Surrogate-model predictions

PtSi(111)–Li(110) interface by ML-predicted r²SCAN+rVV10 (remark: this method has passed no lab check, and failed one on pairs that react) → work of separation (WoS) 2.5 J m⁻²
Er(101̄1)/Ca₄Sb₂O(001) stack by ML-predicted r²SCAN+rVV10 (remark: this method failed a lab check: work of separation) → work of interfacial separation 1.2 J m⁻²
AlP(110)/rhombohedral Ga₂O₃(011̄2) stack by ML-predicted r²SCAN+rVV10 → work of interfacial separation 1.2 J m⁻²
ZrRu(100)/Hf₂Si(001) stack by ML-predicted r²SCAN+rVV10 → work of interfacial separation 5.8 J m⁻²
La₂O₂Se(0001)/MgI₂(0001) stack by ML-predicted r²SCAN+rVV10 → work of interfacial separation 0.3 J m⁻²
VTc(110)/ScNiBi(110) stack by ML-predicted r²SCAN+rVV10 (remark: this method failed a lab check: work of separation) → work of interfacial separation 3.6 J m⁻²
Mg(101̄0)/ThIr₅(112̄1) stack by ML-predicted r²SCAN+rVV10 → work of interfacial separation 3.4 J m⁻²
RuSi(100)/Li₂AgSb(100) stack by ML-predicted r²SCAN+rVV10 → work of interfacial separation 2.2 J m⁻²
Fm-3m NaI(110) on I4/mmm Cs2HgO2(001) by ML-predicted r²SCAN+rVV10 → work of interfacial separation 0.3 J m⁻²
PrHg(110)/Ru(101̄1) stack by ML-predicted r²SCAN+rVV10 → work of interfacial separation 3.5 J m⁻²
AgI(110)/La₂TiO₅(100) stack by ML-predicted r²SCAN+rVV10 → work of interfacial separation 0.6 J m⁻²
Ni(111)/NiS(112̄0) stack by ML-predicted r²SCAN+rVV10 → work of interfacial separation 2.6 J m⁻²